Machine-learning estimates, not calculations

When Ba3SnO(110) grown on LaMg(110) is calculated with surrogate r2SCAN+rVV10, the work of separation per unit area is 0.83 J m⁻². When AlInP2(100) [zincblende (110)] grown on Li3N(10-10) is calculated with surrogate r2SCAN+rVV10, the work of separation per unit area is 1.51 J m⁻². When Ta2AlC(0001) grown on Al(111) is calculated with surrogate r2SCAN+rVV10, the work of separation per unit area is 4.05 J m⁻². When P-3m1 TiSe2(0001) on P63mc BeO(0001)A is calculated with surrogate r2SCAN+rVV10 (remark: this method failed a lab check: work of separation), the work of separation per unit area is 0.3 J m⁻². We ran surrogate r2SCAN+rVV10 on TaN(10-10) [P-62m] grown on Pt(111) and found that its work of separation per unit area is 4.56 J m⁻². We ran surrogate r2SCAN+rVV10 on Hf2Te(100) grown on K3As(0001) (remark: this method failed a lab check: work of separation) and found that its work of separation per unit area is 0.96 J m⁻². We ran surrogate r2SCAN+rVV10 on the Co(0001)–FeB-structured TiB(210) interface (remark: this method has passed no lab check, and failed one on pairs that react) and found that its interface separation energy is 4.61 J m⁻². When Fm-3m ThGe(100) on Fmmm Cs2P3(001) is calculated with surrogate r2SCAN+rVV10 (remark: this method failed a lab check: work of separation), the work of separation per unit area is 0.25 J m⁻². When Pna21 CdP2(010) on Pbam Pb3O4(100) is calculated with surrogate r2SCAN+rVV10, the work of separation per unit area is 0.75 J m⁻². When R-3m Bi(0001) on P63mc ZnS(0001)A is calculated with surrogate r2SCAN+rVV10 (remark: this method failed a lab check: work of separation), the work of separation per unit area is 0.32 J m⁻². We ran surrogate r2SCAN+rVV10 on AlTi4N3(0001) grown on ZrSiSe(001) and found that its work of separation per unit area is 2.72 J m⁻². When Ni2In3(0001) grown on CuS(0001) is calculated with surrogate r2SCAN+rVV10, the work of separation per unit area is 1.41 J m⁻². When CsPbF3(100) grown on SrTe(100) is calculated with surrogate r2SCAN+rVV10, the work of separation per unit area is 0.66 J m⁻². We ran surrogate r2SCAN+rVV10 on Ni5Ge3(100) grown on Y2SiO5(10-1) (remark: this method failed a lab check: work of separation) and found that its work of separation per unit area is 1.37 J m⁻². We ran surrogate r2SCAN+rVV10 on Ta5Ge3(110) grown on HgIn(01-12) and found that its work of separation per unit area is 2.29 J m⁻². We ran surrogate r2SCAN+rVV10 on CrB(111) grown on CrO2(101) and found that its work of separation per unit area is 3.01 J m⁻². We ran surrogate r2SCAN+rVV10 on Ru4Si3(001) grown on MgTi2O5(110) (remark: this method failed a lab check: work of separation) and found that its work of separation per unit area is 1.25 J m⁻². When Fm-3m Pb(111) on P-3m1 Ti2O(01-11) is calculated with surrogate r2SCAN+rVV10, the work of separation per unit area is 1.73 J m⁻². We ran surrogate r2SCAN+rVV10 on Ti2GaC(0001) grown on 1T'-MoTe2(001) and found that its work of separation per unit area is 2.35 J m⁻². When Ta3Al2C(100) grown on Li(110) is calculated with surrogate r2SCAN+rVV10, the work of separation per unit area is 2.29 J m⁻². When F-43m GaAs(100) on I41/a BaMoO4(001) is calculated with surrogate r2SCAN+rVV10, the work of separation per unit area is 0.76 J m⁻². We ran surrogate r2SCAN+rVV10 on SiO2(100) [I-42d] grown on CdSnAs2(110) and found that its work of separation per unit area is 1.42 J m⁻². We ran surrogate r2SCAN+rVV10 on MnPt(001) grown on LaTe(100) and found that its work of separation per unit area is 2.02 J m⁻². When Ti3Se4(11-20) grown on cubic GeTe(111) is calculated with surrogate r2SCAN+rVV10 (remark: this method failed a lab check: work of separation), the work of separation per unit area is 0.44 J m⁻².